Wherever a method is named below, the value is a machine-learned estimate of what it would give, not a calculation or measurement. Some random noise has been added.

Applied to substitutional H on the O site directly beside the Mg_Sn substitutional defect in rutile SnO2, ML-predicted HSE06 gives the pair stabilization energy (energy saved by combining two neutral defects into a neutral complex) as 1.5 eV.
The ML-predicted HSE06 data give the defect-pair binding energy for O at an interstitial site directly beside the F-on-O substitution in Hf0.5Zr0.5O2 in hafnia's polar orthorhombic form, with Hf and Zr in alternate (001) planes (remark: all defects neutral) as 3.74 eV.
Next is interstitial Cu next to Ca at a site normally held by In in In2O3, where ML-predicted HSE06 puts the binding energy (drop in energy from two distant neutral defects to one neutral pair) at 2.88 eV.
The ML-predicted HSE06 result for the binding energy (cost of moving the two defects far apart, all species neutral) of a single Cr interstitial paired with a vacant O site at nearest-neighbour distance in SnO2 is about 1.14 eV.
The ML-predicted HSE06 data give the defect-pair binding energy for the Sr-on-Hf substitution and interstitial H in adjacent positions in the hafnon, HfSiO4 lattice (remark: all defects neutral) as 5.96 eV.
This section concerns an interstitial Pt atom immediately neighbouring one Bi atom in place of a host Zr atom in ZrSiO4 (I41/amd), whose neutral-state binding energy in ML-predicted HSE06 is about 2.18 eV.
The ML-predicted HSE06 prediction for the neutral complex binding energy of a single Zn atom replacing Sn paired with one Cl atom in place of a host O atom at nearest-neighbour distance in SnO is 1.90 eV.
Modelling the first-neighbour pair formed by a single Li interstitial and substitutional N on the P site in zinc-blende InP with ML-predicted HSE06, one finds that the binding energy (drop in energy from two distant neutral defects to one neutral pair) is 0.3 eV.
Result for vanadium at a site normally held by N as a nearest neighbour of P substituting for N in Si2N2O, ML-predicted HSE06 level, defect binding energy (pair and separate parts all uncharged, positive means bound): about 0.9 eV.
Estimated neutral-pair binding energy for interstitial Cl and P on the N sublattice side by side in GaN (ML-predicted HSE06): 0.91 eV.
System: S at a site normally held by O in the first coordination shell of the Sc_Mg substitutional defect in MgO; functional: ML-predicted HSE06; complex binding energy (sum of the two neutral formation energies minus that of the neutral pair): 0.07 eV.
In the case of the first-neighbour pair formed by Bi substituting for O and substitutional Ti on the Al site in α-Al2O3, the defect-pair binding energy (all species neutral, positive for attraction) from ML-predicted HSE06 is about 4.1 eV.
Density functional theory with ML-predicted HSE06 puts the binding energy (separated minus paired, all defects neutral) for a single H adatom adjacent to a single Sb atom replacing S in monolayer WS2 at 1.8 eV.
